Figure 3. Structure of Sn1 Te2, whose ML-estimated bulk modulus is 20 GPa.

Figure 3. Structure of SrCuS2O6, whose ML-estimated refractive index is 1.69.

Figure 3. Structure of P9CSN16, whose ML-estimated E_g^dir is 5.06 electron volts.

Figure 3. Structure of P3m1 LaAg0.98Cu0.02HgAs2, whose ML-estimated band gap is 0.10 eV.

Figure 3. Structure of Na2CSe2S2O3F3 (P21/c), whose ML-estimated formation enthalpy is -1.42 eV per atom.

Figure 3. Structure of Al1 Ge9 Ti2 Yb10, whose ML-estimated transverse sound velocity is 2.30 km/s.

Figure 3. Structure of Bi2 Ga4 Mn3 O24 Pb6, whose ML-estimated formation enthalpy is -1.63 eV per atom.

Figure 3. Structure of VCo2Sb, whose ML-estimated Young modulus is 132 gigapascals.

Figure 3. Structure of I7 In1 Mo3, whose ML-estimated volume per atom is 35.8 Å³ per atom.

Figure 3. Structure of Gd2Ga2Fe2O9, whose ML-estimated Hill shear modulus is 70 GPa.

Figure 3. Structure of GaSb0.79Bi0.21, whose ML-estimated band gap is 0.06 eV.

Figure 3. Structure of Ba4 C1 N4, whose ML-estimated highest phonon frequency is 1423 cm-1.

Figure 3. Structure of Mo1 O6 Sr3, whose ML-estimated formation enthalpy is -2.86 eV per atom.

Figure 3. Structure of Ba1 Ca1 O4 Sb4 Si4, whose ML-estimated static dielectric constant is 11.

Figure 3. Structure of K2La2Sb2S0.56Se8.44, whose ML-estimated band gap is 1.48 eV.

Figure 3. Structure of Be3 Bi2, whose ML-estimated Hill shear modulus is 23.9 GPa.